Surrogate-model predictions

ML-HSE06 run on α-Al2O3, Ge_Al-Te_O complex finished: binding energy of the complex formed via Ge_Al(-3) + Te_O(0) → Ge_Al–Te_O(-3) = 1.26 eV
ML-estimated HSE06 run on monoclinic HfO2, Ba occupying one Hf site as a nearest neighbour of N at an interstitial site finished: binding energy (positive if they attract) (Ba_Hf(-2) + N_i(+2) → Ba_Hf–N_i(0)) = 1.86 eV
estimated HSE06 run on zinc-blende GaP (space group F-43m), Mo_Ga-Sb_Ga pair finished: defect-pair binding energy for Mo_Ga(+1) + Sb_Ga(0) → Mo_Ga–Sb_Ga(+1) = 0.57 eV
surrogate HSE06 run on beta-Ga2O3 (space group C2/m), Cl interstitial with the C-on-Ga substitution as its nearest neighbour finished: binding energy of the neutral pair = 2.61 eV
estimated HSE06 run on zinc-blende InP, complex of C on the P site and an extra, interstitial Li atom finished: binding energy (positive if they attract) (C_P(-1) + Li_i(+1) → C_P–Li_i(0)) = 0.41 eV
estimated HSE06 run on diamond (C), C monovacancy immediately neighbouring an interstitial Cr atom finished: binding energy of the neutral pair = 9.45 eV
ML-HSE06 run on cubic BAs, single La atom replacing B as a nearest neighbour of N substituting for As finished: neutral-state association energy = 1.43 eV
ML-HSE06 run on rutile GeO2, nearest-neighbour configuration of Al on the Ge sublattice and the Mg-on-Ge substitution finished: association energy for Al_Ge(0) + Mg_Ge(0) → Al_Ge–Mg_Ge(0) = 0.83 eV
surrogate HSE06 run on α-quartz SiO2, Ba on Si's site next to Cd on Si's site finished: neutral complex dissociation energy = 2.96 eV
surrogate HSE06 run on crystalline InGaZnO4, with Ga and Zn ordered in rows, B replacing a Ga atom next to Ta substituting for In finished: Fermi-level-dependent binding energy at the valence band's top = -0.08 eV
ML-estimated HSE06 run on rhombohedral LaAlO3, substitutional Ti on the La sublattice beside a Ba atom occupying an Al site finished: complex binding energy, Ba_Al(+2) + Ti_La(+1) → Ba_Al–Ti_La(+3) = 0.88 eV
ML-estimated HSE06 run on wurtzite ZnO, Li_i interstitial beside a Li_i interstitial finished: complex binding energy with E_F at the conduction band's bottom = -0.32 eV
surrogate HSE06 run on wurtzite AlN, Sr on Al's site next to interstitial H finished: complex binding energy, Sr_Al(+1) + H_i(+1) → Sr_Al–H_i(+2) = 0.65 eV
ML-estimated HSE06 run on monoclinic ZrO2, Ga substituting for O paired with Nb substituting for Zr finished: pair binding energy (Ga_O(+5) + Nb_Zr(+1) → Ga_O–Nb_Zr(+6)) = -0.51 eV
ML-HSE06 run on 4H-SiC, Bi on Si's site next to Ti on Si's site finished: binding energy of the +1 complex = 0.08 eV
surrogate HSE06 run on anatase TiO2, complex of an As atom occupying a Ti site and Sn in place of one Ti atom finished: binding energy (attraction positive) for As_Ti(+1) + Sn_Ti(0) → As_Ti–Sn_Ti(+1) = 0.09 eV